Within ML-DFT-r2SCAN, Sr3Si on amorphous ZrO2 (remark: a learned potential made the glass; this method failed a lab check) is found to have an effective metal work function of 3.51 eV.

AlPd3Au12 in I4/mmm, no. 139 was studied in ML-DFT-r2SCAN, where its shear modulus equals 26.0 GPa.

Within ML-r²SCAN+U, a (110)-oriented K2FeF5 surface in Pnma, no. 62 (from the bulk band edges) is found to have an ionization energy of 7.02 eV.

a Si0.03125Ge0.875Sn0.09375/GaAs0.4375Sb0.5625 heterostructure, pseudomorphic on Ge(001) was studied in ML-HSE06+SOC (remark: this method failed a lab check), where its valence band offset of Si0.03125Ge0.875Sn0.09375 with respect to GaAs0.4375Sb0.5625 equals 0.08 eV.

a (10-11)-oriented Ta4Re3Tc surface in R3, no. 146 was studied in ML-DFT-r2SCAN, where its γ_surf equals 3.50 J/m².

Within ML-r²SCAN+rVV10, CuTi2SbO6 in Pm, no. 6 is found to have a shear modulus of 34.6 GPa.

a (11-28)-oriented La3NTe surface in P6_3/mmc, no. 194 was studied in ML-DFT-r2SCAN, where its r²SCAN adsorption energy of Cl equals -3.36 eV.

Within ML-r²SCAN+rVV10 with HSE06 band edges, the Sc_Te defect in YScTe3 in C2/c, no. 15 (in the growth regime where the defect forms most readily) (remark: further charges may be stable) is found to have a defect formation enthalpy with the Fermi energy at midgap of 2.65 eV.